All results below come from a machine-learned surrogate that estimates what the named method would give; none is a calculation or measurement. Some random noise has been added.

Entry for the (S_i + Vac_Cd) complex in CdTe: surrogate HSE06 binding energy (positive if they attract) (between neutral defects) = 1.22 eV.
If you need the segregation energy (dopant energy at the best interface site minus that inside the semiconductor) for an interstitial C atom located at the Si(100)/a-Zr$_{0.6}$Tm$_{0.4}$O$_{1.54}$N$_{0.17}$ boundary (remark: an idealized interface; a learned potential made the glass), surrogate r²SCAN gives -3.5 eV.
Modelling the Al_i–La_Ge pair in zinc blende SiGe (atomically ordered alloy) with surrogate HSE06, one finds that the pairing energy for neutral pair from neutral constituents (positive means attraction) is 2.95 eV.
Within the surrogate r2SCAN+rVV10 approximation, the relaxed work of separation for β-gallia-structured Ga$_2$O$_3$(100) coated with Os(0001), with a sheet density of 1.4e15 Si atoms per cm² at the boundary (remark: this method failed a lab check: a work of adhesion's change between two substrates) takes the value 0.34 J m-2.
Within the surrogate HSE06 approximation, the E_bind (neutral defects, > 0 is attractive) for C_Si–Fe_Si in diamond cubic silicon takes the value 0.8 eV.
Modelling substitutional Bi at the plane of contact between WGe$_2$ and Si(110) (remark: an idealized interface) with surrogate r²SCAN, one finds that the interface segregation energy (lowest-energy interface site minus semiconductor bulk site) is -1.11 eV.
Using surrogate HSE06, we find that the stepwise interstitial binding energy for the N interstitial bound to a vacancy decorated with three Sn on adjacent substitutional sites in diamond-cubic Ge (Fd-3m) (remark: all defects neutral) is about 3.4 eV.
In the case of a cadmium atom occupying a germanium lattice site complexed with interstitial ruthenium in zinc-blende Si₀.₅Ge₀.₅ (chemically ordered alloy), the binding energy (positive if they attract) (between neutral defects) from surrogate HSE06 is about 1.7 eV.
With the surrogate r²SCAN functional, the minimum segregation energy (interface minus semiconductor interior, at the most favourable site) for an extra Na atom between lattice sites located at the SiGe(110)/Ir boundary (remark: an idealized interface) works out to -1.2 eV.
The surrogate r²SCAN prediction for the relaxed separation work (lower of the values for leaving the impurity on the film or on the substrate) of a film of Tl(0001) on SnO2-terminated BaSnO$_3$(001) with 2.5e14 atoms/cm² of H at the interface (remark: not checked against measurements) is 0.4 J m-2.
Modelling Ba substituting for Ge adjacent to Ni substituting for Ge in zincblende SiGe (F-43m, an ordered alloy) with surrogate HSE06, one finds that the Eb for neutral pair from neutral constituents (positive = bound) is about 1.2 eV.
Going by surrogate HSE06, the complex binding energy (neutral defects, positive if bound) for Au on Al's site next to interstitial Mn in zinc-blende AlAs (F-43m) should be 2.3 eV.
In the surrogate HSE06 description of Br on the O site adjacent to Sb on the Zn site in ZnO, the association energy (energy cost of separating the pair) for neutral defects is -0.3 eV.
If you need the binding energy (positive if they attract) (between neutral defects) for the Mn-Ag pair (MnSi–AgGe) in zincblende SiGe (alloy in an ordered configuration), surrogate HSE06 gives 0.70 eV.
Within surrogate r²SCAN, the bulk-to-interface transfer energy (dopant energy at the best interface site minus that in the semiconductor) for an extra W atom between lattice sites at the interface of SiGe(100) with an overlayer of FeB$_4$ (relaxed from COD 1512396) (remark: an idealized interface) comes to -1.9 eV.
